Properties predicted by machine learning for known or invented materials

With ML-r²SCAN, we obtain for Mg14AlBi in P-6m2 a formation energy per atom of 0.00 eV/atom.

Calculations on MnGeO3 in R-3 with ML-r²SCANh yield a formation energy per atom of -1.95 eV/atom.

With ML-r²SCAN+rVV10, we obtain for SrN2O6 (110) (Pa-3)/Au (111) (Fm-3m) (remark: this method failed a lab check) an ideal work of separation of 0.42 J/m².

Calculations on AgBaF6 in P-1 with ML-r²SCAN yield a modulus of rigidity of 20.1 GPa.